Compound & Space group & Functional & VB1–VB2 splitting [eV] \\
\hline
monoclinic H$_2$P$_3$ & No. 12 & ML-r2SCAN & 0.325 \\
rhombohedral Cs$_2$YLuTl$_4$Cl$_{12}$ & No. 146 & ML-r2SCAN+rVV10 & 0.046 \\
monoclinic RaZrS$_3$ & No. 12 & ML-r2SCAN+rVV10 & 0.041 \\
Ba1 Ge1 Te3 & #14 & ML-r2SCAN+rVV10 & 0.012 \\